NaZn3P3 (Pmc2_1) by ML-r2SCAN, quasi-harmonic to first order -> direction-averaged linear expansion coefficient αL(300 K) computed with the r2SCAN functional 16 ppm/°C
CoAl(110) bonded to bixbyite-type In2O3(110) by ML-r2SCAN+rVV10 (remark: this method failed a lab check) -> separation work 2.0 J/m^2
ordered CuGaSe0.5S1.5 (C2), N substituting for S by ML-HSE06 hybrid DFT (remark: further charges may be stable) -> transition level ε(0/−1) measured from the VBM 0.3 eV
scandium niobate (P2/c), H interstitial, in the growth limit that most favours this defect by ML-r2SCAN with HSE06 band edges (remark: further charges may be stable) -> midgap formation energy 0.1 eV
Y4GaSbTe2 (P2/m) by ML-r2SCAN+rVV10 -> K0 62 GPa
ordered Cs0.5Rb0.5SrVO4 (P-1) by ML-r2SCAN meta-GGA -> effective mass of holes 10 m₀
In4SiAs3 (P-43m), (100) surface by ML-r2SCAN meta-GGA -> surface energy per unit area 0.6 J/m^2
CaGeSiO5 (C2/c), (110) surface, from the bulk band edges by ML-HSE06 hybrid DFT -> ionisation energy 8.9 eV
ordered ZnSe0.875S0.125 (F-43m), F substituting for S by ML-r2SCAN with HSE06 band edges (remark: further charges may be stable) -> transition level ε(+1/0) measured from the VBM 2.1 eV
Th2Au(113) slab (P4/nmm) by ML-r2SCAN+rVV10 -> workfunction 3.4 eV
amorphous Ge33As15S52 by ML-r2SCAN with HSE06's shift (remark: a learned potential made the glass; this method failed a lab check) -> estimated optical band gap Eg from the Tauc plot 1.6 eV
AlRh8(100) slab (I4/mmm) by ML-r2SCAN meta-GGA -> workfunction 4.6 eV
InAs0.875Sb0.125/GaAs0.0625Sb0.9375 on InP(001) by ML-HSE06 with spin–orbit coupling (remark: this method failed a lab check) -> conduction band offset Ec(GaAs0.0625Sb0.9375) − Ec(InAs0.875Sb0.125) 1.0 eV
Er3NiPtZn4 (P-6), neutral missing Er atom, erbium-rich environment by ML-r2SCAN+rVV10 -> ΔEf 3.2 eV
ordered Sn0.5Ge0.5Se0.75S0.25 (R3m) by ML-r2SCAN+rVV10 -> κL (avg., isotopically pure, 300 K, r2SCAN-BTE) 1.9 W m-1 K-1
PbPt2O6 (R-3m) by ML-r2SCANh (remark: without LO-TO splitting) -> highest-frequency Γ mode without LO–TO splitting 617 cm⁻¹